Calculated results with some random noise added

Pt on Si's site next to interstitial Na in silicon was studied in approximate HSE06, where its thermodynamic charge transition level (+2/+1) from the valence band equals 0.58 eV.
Sb at a site normally held by Ge next to the Sb-on-Ge substitution in diamond-cubic Ge [Fd-3m] was studied in approximate HSE06, where its position of the +2/0 level above the VBM equals 1.18 eV.
A vacancy of Hf next to interstitial H in monoclinic HfO2 was studied in approximate HSE06 (remark: the host may rearrange around v_Hf–H_i(0)), where its transition level above valence band (0/-1) equals 1.38 eV.
Within approximate HSE06, a vacant O site next to a V_O vacancy in θ-Al2O3 [C2/m] is found to have a 0/-1 thermodynamic level (from VBM) of 6.01 eV.
Within approximate HSE06, a F_i interstitial in α-CaF2 (remark: the host may rearrange around F_i(+1)) is found to have a thermodynamic charge transition level (+1/0) from the valence band of 0.9 eV.